Machine-learning estimates, not calculations

ML-predicted r2SCAN+rVV10 gives hexagonal titanium monoselenide (10-10) on top of orthorhombic CsS (011) (remark: this method failed a lab check: work of separation) a separation work of 0.2 J/m^2.
ML-predicted r2SCAN+rVV10 gives cubic ruthenium aluminide (110) on top of tetragonal CoGa3 (111) a separation work of 3.2 J/m^2.
ML-predicted r2SCAN+rVV10 gives potassium (110) on an Y-terminated yttrium diboride (0001) substrate (remark: this method has passed no lab check, and failed one on pairs that react) an ideal work of separation (W_sep) of 0.6 J/m^2.
ML-predicted r2SCAN+rVV10 predicts that orthorhombic nickel germanide (011) on top of L12 CuAu3 (100) has a separation work of 2.5 J/m^2.
ML-predicted r2SCAN+rVV10 predicts that cubic titanium nitride (100) on top of tetragonal calcium hydride chloride (001) (remark: this method failed a lab check: work of separation) has a separation work of 0.4 J/m^2.
ML-predicted r2SCAN+rVV10 gives Chevrel-phase Mo3Te4 (10-11) on top of cubic LaNi2 (110) a separation work of 1.9 J/m^2.
ML-predicted r2SCAN+rVV10 gives Pnma MoGe2(101) on P63/mmc Ru(10-10) a separation work of 4.1 J/m^2.
ML-predicted r2SCAN+rVV10 predicts that cerium (111) on an yttrium tantalate (−111) substrate (remark: this method failed a lab check: a work of adhesion's change between two substrates) has an ideal work of separation (W_sep) of 1.6 J/m^2.
ML-predicted r2SCAN+rVV10 predicts that NiAl(110) on ZrO2(101) (tetragonal zirconia structure) (remark: this method failed a lab check: a work of adhesion's change between two substrates) has an ideal work of separation (W_sep) of 1 J/m^2.
ML-predicted r2SCAN+rVV10 predicts that fcc palladium (100) on top of cubic iron monosilicide (100) (remark: this method failed a lab check: work of separation) has a separation work of 4.3 J/m^2.
ML-predicted r2SCAN+rVV10 predicts that hexagonal Sc5Si3 (0001) on top of tetragonal digallium pentatelluride (100) (remark: this method failed a lab check: work of separation) has a separation work of 2.4 J/m^2.
ML-predicted r2SCAN+rVV10 predicts that P6/mmm AlB2(10-12) on I4/mmm Ba2PbO4(001) (remark: this method failed a lab check: work of separation) has a separation work of 2.5 J/m^2.
ML-predicted r2SCAN+rVV10 gives orthorhombic YCuS2 (100) on top of hexagonal tungsten disulfide (0001) a separation work of 0.2 J/m^2.
ML-predicted r2SCAN+rVV10 gives orthorhombic Gd3NbO7 (010) on top of cubic Sc4C3 (100) a separation work of 2.3 J/m^2.
ML-predicted r2SCAN+rVV10 gives orthorhombic silver copper sulfide (001) on top of trigonal tin diselenide (0001) a separation work of 0.5 J/m^2.
ML-predicted r2SCAN+rVV10 gives orthorhombic scandium monosilicide (010) on top of C40 tantalum digermanide (10-11) a separation work of 2.3 J/m^2.
ML-predicted r2SCAN+rVV10 predicts that R-3m RbDyO2(10-14) on Fm-3m SrS(100) has a separation work of 0.5 J/m^2.
ML-predicted r2SCAN+rVV10 predicts that Pnma PtSi(100) on R32 Ni3S2(10-11) has a separation work of 1.7 J/m^2.
ML-predicted r2SCAN+rVV10 gives TiAl(101) on TiO2-ended SrTiO3(001) (cubic perovskite structure) (remark: this method failed a lab check: a work of adhesion's change between two substrates) an ideal work of separation (W_sep) of 2.2 J/m^2.
ML-predicted r2SCAN+rVV10 predicts that orthorhombic Ru5Si3 (010) on top of tetragonal lead titanate (100) (remark: this method failed a lab check: work of separation) has a separation work of 1.8 J/m^2.
ML-predicted r2SCAN+rVV10 gives body-centered tetragonal indium (101) on top of orthorhombic hafnium disilicide (001) a separation work of 1.4 J/m^2.
ML-predicted r2SCAN+rVV10 gives P6/mmm FeSn(20-21) on R-3m MgB9N(01-15) (remark: this method failed a lab check: work of separation) a separation work of 2.6 J/m^2.
ML-predicted r2SCAN+rVV10 predicts that Pmmn CuTe(001) on P42/mnm MnF2(100) (remark: this method failed a lab check: work of separation) has a separation work of 0.2 J/m^2.
ML-predicted r2SCAN+rVV10 gives α-MoB (001) on top of rock-salt lithium fluoride (100) (remark: this method failed a lab check: work of separation) a separation work of 0.3 J/m^2.
ML-predicted r2SCAN+rVV10 predicts that Fm-3m Rh2P(111) on Ccce AuSn4(010) has a separation work of 1.9 J/m^2.
ML-predicted r2SCAN+rVV10 gives P4/nmm BaHCl(001) on R-3m KNdTe2(10-11) a separation work of 0.2 J/m^2.
ML-predicted r2SCAN+rVV10 predicts that Al3Sc (111) on a potassium bromide (001) substrate (remark: this method failed a lab check: a work of adhesion's change between two substrates) has an ideal work of separation (W_sep) of 0.3 J/m^2.
ML-predicted r2SCAN+rVV10 gives rhombohedral NaInS2 (10-14) on top of tetragonal InGaP2 (112) [zincblende (110)] a separation work of 0.6 J/m^2.
ML-predicted r2SCAN+rVV10 predicts that rhombohedral AgScO2 (01-12) on top of trirutile magnesium antimonate (100) has a separation work of 1 J/m^2.
ML-predicted r2SCAN+rVV10 predicts that I41/amd WB(001) on I41/amd Mo2N(100) has a separation work of 4 J/m^2.
ML-predicted r2SCAN+rVV10 gives cubic iron (110) on top of cubic YPt3 (111) a separation work of 3.7 J/m^2.
ML-predicted r2SCAN+rVV10 gives hexagonal niobium nitride (10-10) on top of anti-Ruddlesden-Popper Ca4P2O (001) (remark: this method failed a lab check: work of separation) a separation work of 1.3 J/m^2.